Estimated by a model fitted to DFT

Pd(111) [Fm-3m]/Ba4As2O(001) [I4/mmm] interface
functional: ML-r2SCAN+rVV10
remark: this method failed a lab check: work of separation
work of separation: 1.8 J/m²

KCl(110) [Fm-3m]/RuTe2(110) [Pa-3] interface
functional: ML-r2SCAN+rVV10
work of separation: 0.5 J/m²